Surrogate-model predictions

Task: estimate the ML-HSE06 result for Te on Si's site next to interstitial Mn in Si-I.
Answer: binding energy (positive if they attract) (Te_Si(0) + Mn_i(0) → Te_Si–Mn_i(0)) 0.8 eV

Task: estimate the estimated HSE06 result for a Cl_C substitution paired with S at a Si site in 4H-SiC (remark: shallow levels aren't counted).
Answer: thermodynamic charge transition level (+2/+1) from the valence band 1.96 eV

Q: What does ML-HSE06 give for B occupying one Si site as a nearest neighbour of a vacancy on the Si sublattice in quartz (SiO2) (space group P3221) (remark: shallow levels aren't counted)?
A: The -2/-3 level relative to the VBM is 5.16 eV.

Task: estimate the estimated HSE06 result for Be replacing a Zr atom paired with a vacant Si site in ZrSiO4 (space group I41/amd).
Answer: neutral binding energy 1.72 eV

Q: What does ML-predicted HSE06 give for Mg in place of one In atom paired with a F interstitial in zinc-blende InP (space group F-43m)?
A: The binding energy (positive if they attract) (between neutral defects) is 1.22 eV.

Task: estimate the ML-estimated HSE06 result for Sc on Hf's site next to interstitial Mn in monoclinic HfO2.
Answer: binding energy (positive if they attract) (Sc_Hf(-1) + Mn_i(+4) → Sc_Hf–Mn_i(+3)) 1.43 eV

Task: estimate the ML-HSE06 result for mobile interstitial Ge in the +4 charge state in ZrO2 (space group P42/nmc) (tetragonal).
Answer: migration barrier 2.36 eV

Q: What does ML-estimated HSE06 give for S on interstitial sites in the -2 charge state in ZnTe (zinc-blende)?
A: The migration barrier is 1.03 eV.